Rough figures, taken from calculations and perturbed at random

* diamond cubic Si [Fd-3m], As on Si's site next to interstitial N: approximate HSE06 hybrid DFT association energy (positive if bound) for neutral pair from neutral constituents 0.99 eV
* α-quartz silica [P3₂21], (Al_Si–Kᵢ) defect complex: approximate HSE06 hybrid DFT (remark: the host may rearrange around Al_Si–K_i(-2); some electrons of Al_Si–K_i(-2) may be the host's own; the host may rearrange around K_i(-1)) association energy (positive if bound) for (Al_Si–Kᵢ)⁻² formed from Al_Si⁻¹ + Kᵢ⁻¹ -0.18 eV
* zinc-blende boron arsenide, diffusion of the P_As-Va_As complex, charge state -1, unpaired electrons: 2: approximate r2SCAN meta-GGA (remark: In r2SCAN the search met a form with two or more host atoms on other elements' sites, 4.1 eV under the path's top) barrier to long-range migration in three dimensions 6.45 eV
* monoclinic HfO2 [P21/c], S on O's site next to interstitial O: approximate HSE06 hybrid DFT (remark: S_O–O_i(+2) has rearranged away from the named sites) association energy (positive if bound) for Fermi energy at mid-gap 1.17 eV
* bixbyite indium oxide [Ia3̄], (Si_In–Sn_In) defect complex: approximate HSE06 hybrid DFT association energy (positive if bound) for (Si_In–Sn_In)⁺² formed from Si_In⁺¹ + Sn_In⁺¹ -0.49 eV
* anatase TiO2 [I41/amd], vacancy of O next to a vacancy of Ti: approximate HSE06 hybrid DFT (remark: the host may rearrange around v_O–v_Ti(+2); a lower state of v_O–v_Ti(+2) may be missing; the host may rearrange around v_Ti(0)) association energy (positive if bound) for (Va_O–Va_Ti)⁺² formed from Va_O⁺² + Va_Ti⁰ 0.14 eV
* SnO2 [P42/mnm], W migration by the vacancy mechanism, rutile, on Sn's site, paired with a vacancy of Sn, charge -2: approximate HSE06 hybrid DFT migration barrier height along [0 0 1] 4.02 eV
* wurtzite GaN [P63mc], Li on Ga's site next to interstitial Be: approximate HSE06 hybrid DFT (remark: Li_Ga–Be_i(0) can rearrange into a lower defect; Li_Ga–Be_i(0) is lower with its parts further apart; Li_Ga–Be_i can rearrange into a lower defect) association energy (positive if bound) for Fermi energy at mid-gap 3.68 eV
* wurtzite aluminum nitride [P6₃mc], (Ga_Al–Hf_Al) defect complex: approximate HSE06 hybrid DFT acceptor ionization energy (0/-1) 5.11 eV
* diamond-cubic Ge [Fd-3m], P on Ge's site next to interstitial F: approximate HSE06 hybrid DFT association energy (positive if bound) for (P_Ge–Fᵢ)⁰ formed from P_Ge⁺¹ + Fᵢ⁻¹ 0.67 eV
* tetragonal germanium dioxide, (N_O–Va_O) defect complex: approximate HSE06 hybrid DFT association energy (positive if bound) for Fermi energy at mid-gap 1.09 eV
* 4H-silicon carbide [P6₃mc], (C_Si–Sc_Si) defect complex: approximate HSE06 hybrid DFT association energy (positive if bound) for (C_Si–Sc_Si)⁻¹ formed from C_Si⁰ + Sc_Si⁻¹ 0.3 eV
* monoclinic zirconia, (C_O–Ge_Zr) defect complex: approximate HSE06 hybrid DFT (remark: the host may rearrange around C_O(+4)) association energy (positive if bound) for (C_O–Ge_Zr)⁺⁴ formed from C_O⁺⁴ + Ge_Zr⁰ 2.36 eV
* 3C-gallium phosphide, (O_P–Si_Ga) defect complex: approximate HSE06 hybrid DFT (remark: O_P–Si_Ga(-2) has rearranged away from the named sites) transition level ε(0/-2) measured from the VBM 1.84 eV
* tungstenite (tungsten disulfide) [P6₃/mmc], (Re_W–Va_S) defect complex: approximate HSE06 hybrid DFT acceptor ionization energy (0/-1) 1.08 eV
* rhombohedral yttrium oxyfluoride, diffusion of the Zr_Y-Va_Y complex, charge state -2: approximate HSE06 hybrid DFT (remark: In r2SCAN the search met a form with two or more host atoms on other elements' sites, 3.0 eV under the path's top) E_mig within the (0 0 1) plane 3.37 eV
* cubic yttrium oxide [Ia3̄], (Hf_Y–Va_O) defect complex: approximate HSE06 hybrid DFT association energy (positive if bound) for (Hf_Y–Va_O)⁻² formed from Hf_Y⁻¹ + Va_O⁻¹ 0.32 eV
* rhombohedral lanthanum aluminate [R3̄c], (Ca_La–Va_La) defect complex: approximate HSE06 hybrid DFT (remark: the host may rearrange around Ca_La–v_La(0)) association energy (positive if bound) for (Ca_La–Va_La)⁰ formed from Ca_La⁰ + Va_La⁰ 1.34 eV
* wurtzite beryllium oxide, (Va_O–Hᵢ) defect complex: approximate HSE06 hybrid DFT (remark: the atom fills the vacancy) transition level ε(+1/-1) measured from the VBM 7.18 eV
* alpha-Al2O3 [R-3c], C on O's site next to Zn on Al's site: approximate HSE06 hybrid DFT (remark: C_O–Zn_Al(-2) is lower with its parts further apart) association energy (positive if bound) for (C_O–Zn_Al)⁻² formed from C_O⁻¹ + Zn_Al⁻¹ -0.38 eV
* h-boron nitride [P6₃/mmc], (C_N–Va_N) defect complex: approximate HSE06 hybrid DFT (remark: C_N–v_N(-1) has rearranged away from the named sites; at or just beyond a band edge in HSE06) transition level ε(-1/-2) measured from the VBM 5.16 eV
* beta-gallium oxide, (Si_Ga–Va_Ga) defect complex: approximate HSE06 hybrid DFT (remark: Si_Ga–v_Ga can rearrange into a lower defect; the host may rearrange around v_Ga(-2); v_Ga can rearrange into a lower defect) association energy (positive if bound) for Fermi energy at mid-gap 1.48 eV
* zinc-blende ZnSe [F-43m], Cl on Se's site next to a vacancy of Zn: approximate HSE06 hybrid DFT (remark: the host may rearrange around Cl_Se–v_Zn(+1)) association energy (positive if bound) for (Cl_Se–Va_Zn)⁺¹ formed from Cl_Se⁺¹ + Va_Zn⁰ 0.44 eV
* magnesium oxide [Fm3̄m], (B_Mg–N_O) defect complex: approximate HSE06 hybrid DFT association energy (positive if bound) for Fermi energy at mid-gap 2.09 eV
* hafnon (hafnium silicate), (N_O–Va_O) defect complex: approximate HSE06 hybrid DFT (remark: the host may rearrange around N_O–v_O(+6); N_O–v_O(+6) may not be converged) association energy (positive if bound) for (N_O–Va_O)⁺⁶ formed from N_O⁺⁴ + Va_O⁺² -1.18 eV
* bixbyite scandium oxide, Zr_Sc: approximate HSE06 hybrid DFT transition level ε(+1/-1) measured down from the CBM -0.02 eV
* zinc-blende GeSi, (B_Ge–P_Si) defect complex, ordered alloy: approximate HSE06 hybrid DFT (remark: P_Si(+1) can rearrange into a lower defect) association energy (positive if bound) for Fermi energy at the conduction band edge 0.33 eV
* zinc-blende InP [F-43m], C on P's site next to P on In's site: approximate HSE06 hybrid DFT donor ionization energy (+1/0) 0.44 eV
* 2H-molybdenum disulfide [P6₃/mmc], (F_S–Se_S) defect complex: approximate HSE06 hybrid DFT association energy (positive if bound) for (F_S–Se_S)⁺¹ formed from F_S⁺¹ + Se_S⁰ 0.12 eV
* HZO [Pc], (Sr_Hf–W_Hf) defect complex, ordered alloy: approximate HSE06 hybrid DFT (remark: some electrons of Sr_Hf–W_Hf(-5) may be the host's own; Sr_Hf–W_Hf(-5) may not be converged) transition level ε(-3/-5) measured from the VBM 5.54 eV
* β-silicon nitride [P6₃/m], (O_N–Hᵢ) defect complex: approximate HSE06 hybrid DFT (remark: the host may rearrange around O_N(-1)) association energy (positive if bound) for (O_N–Hᵢ)⁻² formed from O_N⁻¹ + Hᵢ⁻¹ -0.22 eV
* bulk 2H-tungsten diselenide, interstitial bromine diffusion, charge state -1: approximate HSE06 hybrid DFT (remark: r2SCAN's barrier changed by -0.36 eV from the smaller supercell to the larger, so it may not be converged in the cell's size) E_mig within the (0 0 1) plane 1.87 eV